# ML estimates (not simulated directly)

| Crystal | Symmetry | Case | Method | Remark | Result |
|---|---|---|---|---|---|
| a-Hf₂₉.₁B₅.₃Zr₁.₁O₅₆.₈N₇.₇ | - | - | ML-r2SCAN with HSE06's shift | a learned potential made the glass; this method failed a lab check | estimated Tauc gap 4.4 eV |
| scandium indium oxide (ScIn₇O₁₂) | #148 | (101̄1) face, from the bulk band edges | ML-HSE06 hybrid DFT | - | ionization energy 7.7 eV |
| a-Te₂₀.₆Al₁₀.₅Ta₆.₄O₄₁.₉N₂₀.₆ | - | - | ML-r2SCAN meta-GGA | a learned potential made the glass | formation energy -1.7 eV/atom |
| Cs₃SbTe₄(2 3 0) surface | #62 | - | ML-r2SCAN+rVV10 | - | surface energy 0.2 J/m2 |
| potassium metatitanate | #124 | - | ML-HSE06 hybrid DFT | - | static permittivity 10 |
| amorphous potassium tellurium hafnium oxide (K₀.₄₆Te₀.₃Hf₀.₂₄O₁.₃₁) | - | - | ML-r2SCAN+rVV10 | a learned potential made the glass | Young's modulus 38 GPa |
| thallium cobalt iron fluoride (Tl₂CoFeF₆) | #225 | - | ML-r2SCAN+U | - | hole mass 16 m_e |
| barium strontium iron oxide (BaSrFe₆O₁₁) | #174 | - | ML-HSE06 hybrid DFT | - | electronic permittivity 4.6 |
| thallium scandium oxide (TlScO₃) | #62 | - | ML-r2SCAN+U | - | hole mass 2.3 m_e |
| amorphous B0.9Dy0.1O1.75Ga0.44 on GaN | - | - | ML-r2SCAN with hybrid band edges | a learned potential made the glass; this method failed a lab check; 4f levels left out | electron barrier 2.7 eV |
| titanium tantalum aluminum nitride (Ti₃TaAl₂N₂) | #156 | (011̄1) face | ML-r2SCAN meta-GGA | - | surface energy 2.1 J/m2 |
| SrNi₄Ir₈ intermetallic | #139 | - | ML-r2SCAN meta-GGA | - | estimated band gap 0.0 eV |
| a-Zr₂₃.₈Sr₁₄Si₃.₃O₄₀.₇N₁₈.₃ | - | - | ML-r2SCAN+rVV10 | a learned potential made the glass | formation energy -2.8 eV/atom |
| amorphous Nb56Ge25Ti19 oxide | - | - | ML-r2SCAN+rVV10 | a learned potential made the glass | Young's modulus 69 GPa |
| GdSi₂ contact on AlN (0001) | - | - | ML-r2SCAN meta-GGA | - | interface energy 1.2 J/m² |
| a-S-As-Ge (28 at.% As and 20 at.% Ge, balance S) | - | - | an ML model of a learned potential | - | density 3.1 g/cm³ |
| Ca2MgAsP | Cmc21 | P vacancy | ML-r2SCAN with HSE06 band edges | further charges may be stable | transition level above valence band (+1/0) 1.8 eV |
| PtTe/single-layer WSe₂ contact | - | - | ML-r2SCAN+rVV10 | - | unrelaxed work of separation 0.3 J/m² |
| a-Te-Ga (6 at.% Ga, balance Te) | - | - | ML-r2SCAN+rVV10 | a learned potential made the glass | Young's modulus 19 GPa |
| NaSr3OsO6 | R-3c | - | ML-r2SCAN meta-GGA | - | mean electron mass 6 m_e |
| SrSi contact on AlP (001) | - | - | ML-r2SCAN meta-GGA | - | interface energy -0.1 J/m² |
| NiPd/a-ZrO₂, with 2 interfacial O atoms per nm² | - | - | ML-r2SCAN meta-GGA | a learned potential made the glass | unrelaxed work of separation 2.1 J/m² |
| α-chromium | - | Ni in dilute solid solution | ML-r2SCAN meta-GGA | - | heat of solution from its element 0.5 eV |
| bilayer MnI2 | - | - | ML-r2SCAN+rVV10 | this method failed a lab check | work of separation 0.20 J/m² |